melt-quenched amorphous Te60As23S17 by ML-r2SCAN+D3 (remark: a learned potential made the glass) => estimated band gap (tail states excluded) 1.05 eV
RbGaSe2 in Im-3m by ML-hybrid DFT (HSE06) => electronic part of the relative permittivity (εel) 4.40
SrAl2C2 in Pnma by ML-G0W0 with spin-orbit coupling => estimated bandgap 1.95 eV
LiCaN in Pnma by ML-hybrid DFT (HSE06) => estimated bandgap 2.54 eV
Nb2SiO7 in P4/mbm, N incorporated on the O sublattice by ML-r2SCAN with HSE06 band edges (remark: further charges may be stable) => (0/−) level relative to the valence band maximum 1.71 eV
LaGaAl in P6_3/mmc, (21-30) surface plane by ML-DFT (r2SCAN) => surface energy 1.17 J m⁻²
cubic ThN(100)/cubic CdS(110) interface by ML-r2SCAN+rVV10 with HSE06 band edges (remark: this method failed a lab check) => Schottky barrier Φn 0.05 eV
PdTc in Pm-3m, neutral Tc vacancy, Tc-rich by ML-DFT (r2SCAN) => defect formation enthalpy ΔHf 0.75 eV
FeB in Cmcm, migration of the B interstitial, path: the easiest by ML-r2SCAN on a learned potential's paths => migration energy 1.33 eV
CsMnO4 in Pnma by ML-hybrid DFT (HSE06) => electronic part of the relative permittivity (εel) 2.66
melt-quenched amorphous Nb0.62Si0.21Al0.17O2.03N0.13 by ML-r2SCAN with HSE06's shift (remark: a learned potential made the glass; this method failed a lab check) => estimated Tauc bandgap Eg 4.05 eV
melt-quenched amorphous BaO/P2O5-doped SiO2 (9.3 mol% BaO and 3.1 mol% P2O5) by ML-r2SCAN+rVV10 (remark: a learned potential made the glass) => gravimetric density 2.59 g/cc